# Estimates from a network trained on simulations for materials that may not exist (not simulated directly)

Task: estimate the ML model of the study of a defect (r2SCAN, against HSE06's band edges) result for a Be interstitial defect (Be_{i}) in ordered Mg0.8Cd0.2O (space group C2/m) (remark: further charges may be stable).
Answer: defect's formation energy in mid-gap, under the growth that favours it 2.93 eV

Q: What does ML-r2SCAN give for a (0001)-oriented NbZr3Y6Ge6 surface (space group P312)?
A: The work function is 2.98 eV.

Task: estimate the ML-r2SCAN result for the (010) surface of LaTa2Ni3 (space group Cmmm).
Answer: adsorption energy of N by r2SCAN -2.07 eV

Q: What does ML-r2SCAN give for amorphous Ge33P23Te22Se22 (remark: a learned potential made the glass)?
A: The static dielectric constant is 19.3.